Machine-learning estimates, not calculations

{"compound": "monoclinic HfO2", "system": "B-on-Hf substitution as a nearest neighbour of Cu on the Hf sublattice", "method": "ML-predicted HSE06", "remark": "shallow levels aren't counted", "ε(-3/-4) measured down from the conduction band edge [eV]": 2.31}
{"compound": "alpha-quartz silicon dioxide", "space_group": "P3_221", "system": "Na interstitial neighboring a vanadium interstitial", "method": "ML-predicted DFT-HSE06", "remark": "shallow levels aren't counted", "E_c − ε(3+/2+) [eV]": 5.16}